## La4O4TeS (P-3m1, No. 164), (01-13) facet
ML-r2SCAN results
surface energy γ: 0.67 J/m²

## GdB12 (Fm-3m), (211) surface
ML-r2SCAN results
surface energy γ: 2.95 J/m²

## RbPrSnSe3 (Imm2, No. 44), (100) facet
ML-r²SCAN+rVV10 results
surface energy γ: 0.42 J/m²

## Ca4ZrO6 (R-3c, No. 167), (21-31) facet
ML-r2SCAN results
surface energy γ: 1.06 J/m²

## Lu5Pd4Si6 (C2/m, No. 12), (11-2) facet
ML-r2SCAN results
surface energy γ: 1.49 J/m²

## CuAu2Ni9 (P4/mmm, No. 123), (113) facet
ML-r2SCAN results
surface energy γ: 1.78 J/m²

## In2SiTe (Pna2_1, No. 33), (110) facet
ML-r²SCAN+rVV10 results
surface energy γ: 0.56 J/m²

## Rb3GeSe3 (C2/m, No. 12), (11-3) facet
ML-r²SCAN+rVV10 results
surface energy γ: 0.34 J/m²